Estimates, from a fitted model

Among its properties, Cd$_{2}$GeSi$_{0.9}$Sn$_{0.1}$P$_{4}$ has an ML-estimated band gap E_g of 1.9 eV. Among its properties, Al$_{0.8}$Ni$_{1.264}$Co$_{5.056}$W$_{0.88}$ has an ML-estimated shear modulus of 102 GPa. Among its properties, La$_{2}$Cd$_{0.4}$Zn$_{0.6}$S$_{4}$ has an ML-estimated band gap E_g of 2.7 eV. Among its properties, CaGaInSe$_{4}$ has an ML-estimated band gap E_g of 2.5 eV. Among its properties, PdZn$_{5}$ has an ML-estimated θ_D of 266 kelvin. Among its properties, PrOF (R-3m) has an ML-estimated energy of formation of -4.0 eV/atom. Among its properties, NdCuAsO [P4/nmm, No. 129] has an ML-estimated lattice constant c of 8.09 Å. Among its properties, CeGe3P3 has an ML-estimated θ_D of 326 kelvin. Among its properties, Ga$_{2}$Ag$_{6}$TeSe$_{9}$ has an ML-estimated θ_D of 185 kelvin. Among its properties, Cs$_{2}$Pt$_{0.8}$Pd$_{0.2}$ has an ML-estimated transverse sound velocity v_T of 1189 m/s. Among its properties, AgO$_{2}$ [P2$_{1}$/c, No. 14] has an ML-estimated thermal conductivity of 6.0 W/m·K. Among its properties, CaMnZr2O6 has an ML-estimated band gap E_g of 3.0 eV. Among its properties, KTa$_{0.75}$Nb$_{0.25}$Cu$_{2}$Se$_{4}$ has an ML-estimated band gap E_g of 2.0 eV. Among its properties, Zn$_{3}$Al$_{2}$(GeO$_{4}$)$_{3}$ has an ML-estimated elastic constant C12 of 101 GPa. Among its properties, Na$_{2}$ScH$_{4}$ClO$_{4}$ has an ML-estimated index of refraction of 1.56. Among its properties, Eu0.8Ba0.2O has an ML-estimated compression modulus of 110 GPa.